crystal, functional, remark, per-atom formation energy [eV atom⁻¹]
amorphous As29Ge22Sb11S29Se9, ML-r2SCAN+D3, a learned potential made the glass, -0.1
"a-Sr-Si-O-N (cation ratio Sr:Si = 51:49, N/(N+O) = 0.09)", ML-r2SCAN, a learned potential made the glass, -3.0